Estimates for ideal, clean interfaces

According to estimated r2SCAN+rVV10, Ni2Si(100) [Pnma] covered by Pd3B(110) [Pnma] has a work of interfacial separation of 3.55 J m⁻². According to estimated r2SCAN+rVV10, Pt(111) on YF3(001) (β-YF3 structure) (remark: this method failed a lab check: a work of adhesion's change between two substrates) has a work of separation (WoS) of 0.64 J m⁻². According to estimated r2SCAN+rVV10, I4/mmm Bi2O2Te(103) on P4mm BaTiO3(110) has a work of interfacial separation of 1.06 J m⁻². According to estimated r2SCAN+rVV10, BiVO4(010) [C2/c] covered by ZrW2(100) [Fd-3m] (remark: this method failed a lab check: work of separation) has a work of interfacial separation of 2.57 J m⁻². At the estimated r2SCAN+rVV10 level, SnS(100) [Pnma] covered by CoSi(110) [P213] (remark: this method failed a lab check: work of separation) shows a work of interfacial separation of 0.77 J m⁻². According to estimated r2SCAN+rVV10, LaYO3(001) [Pnma] covered by TaN(10-10) [P-6m2] (remark: this method failed a lab check: work of separation) has a work of interfacial separation of 1.64 J m⁻². According to estimated r2SCAN+rVV10, the Cu(001)/V-terminated V3Si(111) (A15 type) interface (remark: this method has passed no lab check, and failed one on pairs that react) has a work of separation (WoS) of 3.55 J m⁻². According to estimated r2SCAN+rVV10, Hf(10-11) [P63/mmc] covered by LaPd3(110) [Pm-3m] has a work of interfacial separation of 3.89 J m⁻². According to estimated r2SCAN+rVV10, P-62m TaN(10-10) on R-3m RbHoS2(0001) (remark: this method failed a lab check: work of separation) has a work of interfacial separation of 0.43 J m⁻². At the estimated r2SCAN+rVV10 level, Pm-3m CoAl(100) on P-43m Cu3NbSe4(100) (remark: this method failed a lab check: work of separation) shows a work of interfacial separation of 2.63 J m⁻². At the estimated r2SCAN+rVV10 level, Rh(110) [Fm-3m] covered by LaRu2(111) [Fd-3m] shows a work of interfacial separation of 3.73 J m⁻². At the estimated r2SCAN+rVV10 level, CdUO4(010) [Cmmm] covered by RbAlF4(001) [P4/mbm] shows a work of interfacial separation of 0.2 J m⁻². According to estimated r2SCAN+rVV10, InN(10-10) [P63mc] covered by Gd2BiO2(101) [I4/mmm] (remark: this method failed a lab check: work of separation) has a work of interfacial separation of 1.28 J m⁻². At the estimated r2SCAN+rVV10 level, Fe3Al(100) [Fm-3m] covered by RuO2(110) [P42/mnm] shows a work of interfacial separation of 4.24 J m⁻². According to estimated r2SCAN+rVV10, LaPd3(110) [Pm-3m] covered by Nb2Se3(10-1) [P21/m] has a work of interfacial separation of 1.46 J m⁻². According to estimated r2SCAN+rVV10, HfO2(001) [P42/nmc] covered by HfH2(101) [I4/mmm] (remark: this method failed a lab check: work of separation) has a work of interfacial separation of 1.66 J m⁻². At the estimated r2SCAN+rVV10 level, Co2MnSi(110) [Fm-3m] covered by ZrTe(11-20) [P-6m2] shows a work of interfacial separation of 2.31 J m⁻². According to estimated r2SCAN+rVV10, TiO2(101) [I41/amd] covered by Cr(110) [Im-3m] (remark: this method failed a lab check: work of separation) has a work of interfacial separation of 2.17 J m⁻². At the estimated r2SCAN+rVV10 level, ScTaO4(110) [P2/c] covered by ZrTe(10-11) [P-6m2] (remark: this method failed a lab check: work of separation) shows a work of interfacial separation of 1.68 J m⁻². At the estimated r2SCAN+rVV10 level, TlErS2(0001) [R-3m] covered by NbTe4(100) [P4/mcc] (remark: this method failed a lab check: work of separation) shows a work of interfacial separation of 0.23 J m⁻². According to estimated r2SCAN+rVV10, LaRh2(111) [Fd-3m] covered by TiIr3(111) [Pm-3m] has a work of interfacial separation of 3.8 J m⁻². At the estimated r2SCAN+rVV10 level, Fm-3m Ag(100) on Pca21 CoAsS(010) (remark: this method failed a lab check: work of separation) shows a work of interfacial separation of 1.29 J m⁻². At the estimated r2SCAN+rVV10 level, LiTa3O8(110) [C2/c] covered by MgAg(100) [Pm-3m] (remark: this method failed a lab check: work of separation) shows a work of interfacial separation of 0.98 J m⁻². According to estimated r2SCAN+rVV10, P63/mmc Ti(0001) on Fm-3m HoTe(100) has a work of interfacial separation of 2.14 J m⁻². At the estimated r2SCAN+rVV10 level, P63/mmc Be(10-10) on P4/nmm InBi(102) shows a work of interfacial separation of 1.25 J m⁻². According to estimated r2SCAN+rVV10, Cr(111) [Im-3m] covered by HfSi2(010) [Cmcm] has a work of interfacial separation of 4.17 J m⁻². According to estimated r2SCAN+rVV10, NbB(111) [Cmcm] covered by Ti(10-10) [P63/mmc] has a work of interfacial separation of 4.86 J m⁻². At the estimated r2SCAN+rVV10 level, I-42m Cu2CdGeTe4(001) on P212121 BeO2H2(011) shows a work of interfacial separation of 0.25 J m⁻². According to estimated r2SCAN+rVV10, NiTe2(0001) [P-3m1] covered by VNi3(001) [I4/mmm] has a work of interfacial separation of 2.4 J m⁻². At the estimated r2SCAN+rVV10 level, MgTe2(100) [Pa-3] covered by Bi12GeO20(100) [I23] shows a work of interfacial separation of 0.7 J m⁻². According to estimated r2SCAN+rVV10, Si2CN4(100) [Aea2] covered by CrSBr(001) [Pmmn] has a work of interfacial separation of 0.24 J m⁻². According to estimated r2SCAN+rVV10, SrPd2(100) [Fd-3m] covered by HfSi(110) [Pnma] has a work of interfacial separation of 2.55 J m⁻².